Surrogate-model predictions

formula, method, remark, work of separation [J/m²]
TiAl3(112)/CaAl4O7(110) junction, estimated r2SCAN+rVV10, this method failed a lab check: work of separation, 1.58
Pd2B(101)/Ru4Si3(010) junction, estimated r2SCAN+rVV10, -, 3.65
TiN(001)/LaInO3(001) interface, estimated r2SCAN+rVV10, this method failed a lab check: a work of adhesion's change between two substrates, 1.93
NdPt2(110)/Nb3Sn(100) junction, estimated r2SCAN+rVV10, -, 3.85
PtCoO2(0001)/cubic ZnS(110) junction, estimated r2SCAN+rVV10, this method failed a lab check: work of separation, 2.64
Ni3N(10-11)/CoSn2(100) junction, estimated r2SCAN+rVV10, -, 3.07
Fe2B(211)/TiC(100) junction, estimated r2SCAN+rVV10, -, 3.14
PdCu3(110)/CuGaS2(110) junction, estimated r2SCAN+rVV10, this method failed a lab check: work of separation, 1.8
SrHfO3(001)/Ba2MgWO6(110) junction, estimated r2SCAN+rVV10, -, 1.36
Cmmm Ta5B6(010) on R-3m CuInO2(01-12), estimated r2SCAN+rVV10, this method failed a lab check: work of separation, 2.45
hexagonal NbN(10-10)/Na3Sb(10-10) junction, estimated r2SCAN+rVV10, this method failed a lab check: work of separation, 0.71
hexagonal YSi2(10-10)/hexagonal C(0001) junction, estimated r2SCAN+rVV10, -, 0.31
PtCoO2(01-12)/Pt(110) junction, estimated r2SCAN+rVV10, -, 2.66
DyH2(111)/Nb3Sn(111) junction, estimated r2SCAN+rVV10, -, 2.21
Hf5Te4(110)/monoclinic ZrO2(110) junction, estimated r2SCAN+rVV10, this method failed a lab check: work of separation, 1.19
LuIr2(111)/Pt2B(0001) junction, estimated r2SCAN+rVV10, -, 4.25